# ML estimates for real and hypothetical materials

## C26H10F8 (P-1)
ML-HSE06 results
predicted band gap: 2.89 eV

## Ba4Sr4Fe3Te (P1)
ML-HSE06 results
predicted band gap: 0.00 eV

## Ga2IrI8 (C2/m)
ML-HSE06 results
predicted band gap: 2.03 eV

## Hf2VPtN (P4/mmm)
ML-HSE06 results
predicted band gap: 0.00 eV

## FrMgBr3 (P6_3/mmc)
ML-HSE06 results
predicted band gap: 5.23 eV

## AlBS4 (P-42c)
ML-HSE06 results
predicted band gap: 3.05 eV

## LiCaLaSeS2 (P2)
ML-HSE06 results
predicted band gap: 2.62 eV

## NaSbP2S6 (P42/nnm)
ML-HSE06 results
predicted band gap: 2.78 eV